ML estimates for possibly hypothetical materials:

CaLaGa4 (P6/mmm) was studied in ML-DFT (r2SCAN) (remark: probably metallic, and in good metals electrons carry most of the heat), where its minimum lattice contribution to the thermal conductivity equals 0.725 W/mK.

Within ML-DFT (r2SCAN), Au2 Ca3 La2 (C2/m, monoclinic) is found to have a 33 component of the elastic stiffness tensor in Voigt notation of 48 GPa.

Within ML-r2SCAN+rVV10, C6H16Cl4Cu2N2 (P21/c, monoclinic) is found to have a specific isochoric heat capacity cv at T = 298 K of 0.813 kJ/(kg K).

Within ML-DFT (r2SCAN), Ta2Ir3Si (P63/mmc) is found to have a spin polarisation of the current of 2 %.